Learned estimates of DFT results for possibly hypothetical materials (not calculations)

When a Sb-site vacancy (V(Sb)) in Li3Sb in P63/mmc is calculated with ML-r²SCAN with HSE06 band edges (remark: further charges may be stable), the transition level above valence band (+1/0) is 1.00 eV.

We ran ML-HSE06 on Cl on the S site (Cl(S)) in CuLaOS in P4/nmm (remark: further charges may be stable) and found that its transition level above valence band (+1/0) is 2.28 eV.

When a Te-on-Zn antisite defect (Te(Zn)) in ZnMg3Te4 in P-43m is calculated with ML-r²SCAN+rVV10 with HSE06 band edges (remark: further charges may be stable), the transition level above valence band (+1/0) is 0.73 eV.

When Co on the Mg site (Co(Mg)) in TiMg3SrN4 in I41/a is calculated with ML-r²SCAN with HSE06 band edges (remark: further charges may be stable), the transition level above valence band (+1/0) is 1.20 eV.

When C on Ge's site in BeGeN2 in I-42d is calculated with ML-r²SCAN with HSE06 band edges (remark: further charges may be stable), the transition level above valence band (+1/0) is 0.73 eV.

When a Ge-site vacancy (V(Ge)) in ThBe2GeN4 in I-42m is calculated with ML-HSE06 (remark: further charges may be stable), the transition level above valence band (+1/0) is 1.87 eV.

When F on the O site (F(O)) in P2O5 in P21/m is calculated with ML-DD-RSH-CAM (remark: further charges may be stable), the transition level above valence band (+1/0) is 6.29 eV.

We ran ML-HSE06 on Ti on the Zr site (Ti(Zr)) in ZrBaO3 in R3m (remark: further charges may be stable) and found that its transition level above valence band (+1/0) is 0.47 eV.

When interstitial N (N(i)) in Al3GaN4 in P-43m is calculated with ML-r²SCAN with HSE06 band edges (remark: further charges may be stable), the transition level above valence band (+1/0) is 2.41 eV.

We ran ML-DD-RSH-CAM on a N-site vacancy (V(N)) in ZnCN2 in R-3m (remark: further charges may be stable) and found that its transition level above valence band (+1/0) is 3.90 eV.

We ran ML-r²SCAN with HSE06 band edges on a F-site vacancy (V(F)) in BaSbF7 in Pa-3 (remark: further charges may be stable) and found that its transition level above valence band (+1/0) is 4.57 eV.

When interstitial Cl (Cl(i)) in CaRbCl3 in P41212 is calculated with ML-HSE06 (remark: further charges may be stable), the transition level above valence band (+1/0) is 1.58 eV.